1. amorphous Ge37Si16Se47: an ML model of a learned potential mass per unit volume 4.1 g cm⁻³